ML-r2SCAN+rVV10 gives hexagonal V2Te3I4 (space group P6_3/mmc, no. 194) (at 300 K) a lattice thermal conductivity κ_pure of isotopically pure material of 1.7 W/m·K. ML-r2SCAN+rVV10 gives Ca2GeSe3 (space group P-3m1) (at 300 K) a lattice thermal conductivity κ_pure of isotopically pure material of 1.6 W/m·K. ML-r2SCAN+U predicts that rhombohedral CrV2MoO6 (space group R3, no. 146) (at 300 K) has a lattice thermal conductivity κ_pure of isotopically pure material of 19 W/m·K. ML-r2SCAN+U predicts that Ba2La2NiTe2O12 (space group R-3) (at 300 K) has a lattice thermal conductivity κ_pure of isotopically pure material of 3.0 W/m·K.